Machine-learning estimates, not calculations

{"compound": "monoclinic ZrO2", "system": "lanthanum replacing a zirconium atom beside an iron atom occupying a zirconium site", "method": "estimated HSE06", "remark": "shallow levels aren't counted", "thermodynamic charge transition level (0/-1) from the valence band [eV]": 1.08}
{"compound": "rutile SnO2", "space_group": "P42/mnm", "system": "vacancy on the tin site beside silicon on the tin site", "method": "ML-estimated HSE06", "energy lowering upon pairing, Si_Sn(+1) + v_Sn(0) → Si_Sn–v_Sn(+1) [eV]": 1.54}
{"compound": "rutile GeO2", "system": "Se-on-O substitution paired with one Sb atom in place of a host Ge atom at nearest-neighbour distance", "method": "ML-HSE06", "remark": "shallow levels aren't counted", "transition level above valence band (+3/+2) [eV]": 0.4}
{"compound": "3C-SiC", "space_group": "F-43m", "system": "Al on the Si site next to a Sc atom occupying a C site", "method": "ML-predicted HSE06", "remark": "shallow levels aren't counted", "+1/0 transition level relative to the CBM (downward) [eV]": 1.16}